Estimates, from a fitted model

For each compound: ML-estimated compression modulus [GPa]; ML-estimated isotropic shear modulus [GPa]
Ho0.96Lu0.04Te3: 47.9 24.7
Al6Ca5Se14: 39.9 20.1
Fe0.36Rh1.64: 241 123
Ge5STe4: 37.0 19.1
B0.67C0.5N0.5: 209 202
BaCuSn: 41.3 20.7
FeTe0.99S0.01: 32.7 19.9
H2Mn4O9Si2: 99 43.9
O2PdZn: 153 53
Cd1.8432Sr0.0768Ti1.04O4: 157 53
F3Fe2: 95 32.4
Bi6Br3FO7: 53 25.6
ORb7 (space group No. 187): 3.86 1.31
As4Nb3: 121 74
O4PdZn2: 172 54
KO2Zr: 109 63